Estimated by a model fitted to DFT

bulk 2H-tungsten diselenide, Au_{i} diffusion, q=+1 by surrogate DFT-r2SCAN => migration barrier 0.86 eV
germanium, vacancy-assisted diffusion of substitutional Ga on Ge sites, q=0 by ML-estimated DFT-r2SCAN => migration barrier 0.92 eV
HfO2 in P21/c, B migration by the vacancy mechanism, monoclinic, on Hf's site, paired with a vacancy of Hf, charge -5 by surrogate DFT-HSE06 => migration barrier 2.33 eV
beta-gallium oxide, pair made of substitutional As on the Ga site and substitutional F on the O site by estimated DFT-HSE06 => E_bind for neutral pair from neutral constituents (positive if bound) 0.45 eV
zircon-type hafnium silicate, pair made of substitutional Fe on the Hf site and Co in an interstitial position by ML-DFT-HSE06 (remark: shallow levels aren't counted) => charge-state transition level (+3/+2) referenced to the VBM 0.11 eV
alpha-alumina in R-3c, pair made of substitutional Mg on the Al site and substitutional Na on the Al site by ML-DFT-HSE06 => E_bind for Mg_{Al}[0] + Na_{Al}[+1] -> (Mg_{Al}–Na_{Al})[+1] (positive if bound) 0.93 eV
anatase titanium dioxide, pair made of substitutional Hf on the Ti site and substitutional Sb on the Ti site by estimated DFT-HSE06 => E_bind for Hf_{Ti}[0] + Sb_{Ti}[+1] -> (Hf_{Ti}–Sb_{Ti})[+1] (positive if bound) -0.04 eV
HZO in Pc, pair made of substitutional Be on the Zr site and substitutional Mg on the Hf site, chemically ordered alloy by ML-DFT-HSE06 => E_bind for Be_{Zr}[0] + Mg_{Hf}[−1] -> (Be_{Zr}–Mg_{Hf})[−1] (positive if bound) 1.43 eV
silicon, pair made of Be in an interstitial position and Mn in an interstitial position by ML-estimated DFT-HSE06 => E_bind for neutral pair from neutral constituents (positive if bound) 0.99 eV
monoclinic ZrO2 in P21/c, Cu on Zr's site next to Ta on Zr's site by surrogate DFT-HSE06 => E_bind for Cu_{Zr}[−2] + Ta_{Zr}[+1] -> (Cu_{Zr}–Ta_{Zr})[−1] (positive if bound) 0.6 eV
zinc-blende boron arsenide, pair made of substitutional N on the As site and substitutional Nb on the B site by ML-estimated DFT-HSE06 (remark: shallow levels aren't counted) => charge-state transition level (+2/+1) referenced to the VBM 0.16 eV
4H-SiC in P63mc, Sc on C's site next to a vacancy of C by ML-predicted DFT-HSE06 => E_bind for neutral pair from neutral constituents (positive if bound) 2.79 eV
zircon-type ZrSiO4, pair made of substitutional La on the Si site and substitutional Mg on the Zr site by estimated DFT-HSE06 (remark: shallow levels aren't counted) => charge-state transition level (+2/+1) referenced to the VBM 0.16 eV
gallium arsenide, pair made of substitutional Te on the As site and substitutional W on the Ga site by surrogate DFT-HSE06 (remark: shallow levels aren't counted) => charge-state transition level (+1/0) referenced to the VBM 0.89 eV
cubic yttrium oxide, pair made of substitutional Na on the Y site and Co in an interstitial position by surrogate DFT-HSE06 (remark: shallow levels aren't counted) => charge-state transition level (+1/0) referenced to the VBM 1.5 eV
zinc oxide, pair made of substitutional Fe on the Zn site and substitutional Nb on the Zn site by ML-estimated DFT-HSE06 => E_bind for Fe_{Zn}[0] + Nb_{Zn}[+2] -> (Fe_{Zn}–Nb_{Zn})[+2] (positive if bound) 0.26 eV